TiSi(001) (FeB structure) covered by TiN(001) by ML-r²SCAN+rVV10 (remark: this method failed a lab check) => work of separation 1.7 J/m²